Estimates, from a fitted model

# ML-estimated static dielectric constant; ML-estimated modulus of rigidity [GPa]
Hf3MnTeSe6, 21.8 24
osmium disilicide, 27.3 120
BaCCl3, 7.0 10
BaSnSc2O6, 20.8 77
Cu6MnO8, 11.1 39
TaP2AgO8, 15.0 36
Cs3AsV2O8, 8.6 15
RbSb(HO2)2, 8.4 24
Li0.05Ti0.02Be0.0093Zn0.9207O, 8.8 43
TiTbPO6, 15.8 64
PbZr0.76Ti0.24O3, 121 46
SrGeN2, 14.9 50
SnH2, 9.5 9
SmCr0.9Co0.1O3 (Pnma), 19.9 100
Eu2S3, 15.9 34
Sr2Te(GeSe4)2, 12.8 16
monoclinic Ag3FeP2O8 (C2/c), 11.1 29
BaSiIrO5, 12.0 46
PbZr0.5Sn0.5O3, 253 57
V4GeO8, 14.5 78
Ba2LaAsO6, 19.7 53
Li3Sb0.8As0.2, 12.8 28
SnCI5, 10.4 4.9
LiH2I0.8Br0.2O, 6.8 9